Estimated by a model fitted to DFT

ML-predicted r2SCAN+rVV10 predicts that Fm-3m ThN(100) on Pm-3m SrTiO3(100) (remark: this method failed a lab check: work of separation) has an ideal work of separation of 2.19 J m⁻².
ML-predicted r2SCAN+rVV10 gives R3c BiFeO3(11-20) on Cmc21 HfGeTe4(010) an ideal work of separation of 0.43 J m⁻².
ML-predicted r2SCAN+rVV10 predicts that Cu2SnTe3(101) with a TiGe2(001) overlayer has an ideal work of separation of 1.22 J m⁻².
ML-predicted r2SCAN+rVV10 predicts that a film of Cr(110) on NaTaO3(010) (remark: this method failed a lab check: a work of adhesion's change between two substrates) has an ideal work of separation of 0.79 J m⁻².
ML-predicted r2SCAN+rVV10 predicts that ThTe(110) with a SrSn(111) overlayer has an ideal work of separation of 1.47 J m⁻².
ML-predicted r2SCAN+rVV10 gives ZnAl2O4(111) with a K2Te(111) overlayer an ideal work of separation of 1.71 J m⁻².
ML-predicted r2SCAN+rVV10 gives I4/mmm HfH2(101) on Pnma NiSi(001) an ideal work of separation of 2.85 J m⁻².
ML-predicted r2SCAN+rVV10 gives Ibam V6Si5(110) on I4/mmm MoSi2(001) an ideal work of separation of 3.43 J m⁻².
ML-predicted r2SCAN+rVV10 predicts that Pb(111) on Mo2N(101) (anti-anatase structure) (remark: this method has passed no lab check, and failed one on pairs that react) has an ideal work of separation of 1.7 J m⁻².
ML-predicted r2SCAN+rVV10 gives Fm-3m Cu(100) on C2/c Nb2O5(001) (remark: this method failed a lab check: work of separation) an ideal work of separation of 0.93 J m⁻².
ML-predicted r2SCAN+rVV10 gives monoclinic HfO2(10-1) with a Ti(0001) overlayer (remark: this method failed a lab check: work of separation) an ideal work of separation of 2.44 J m⁻².
ML-predicted r2SCAN+rVV10 predicts that Na(100) with a TaB2(10-11) overlayer has an ideal work of separation of 1.04 J m⁻².